Estimated by a model fitted to DFT

Q: What does surrogate r2SCAN+rVV10 give for a film of CdTe (110) on BeO₂H₂ (001)?
A: The work of separation is 0.4 J/m2.

Q: What does surrogate r2SCAN+rVV10 give for Pm-3m CoGa(111) on Cmcm ZrSi2(001)?
A: The work of separation is 4.1 J/m2.

Task: estimate the surrogate r2SCAN+rVV10 result for a film of cubic ZnS (110) on Sr₃BiN (110).
Answer: work of separation 1 J/m2

Q: What does surrogate r2SCAN+rVV10 give for a film of NiGe (101) on AlInN₂ (010) [wurtzite (10-10)] (remark: this method failed a lab check: work of separation)?
A: The work of separation is 2.1 J/m2.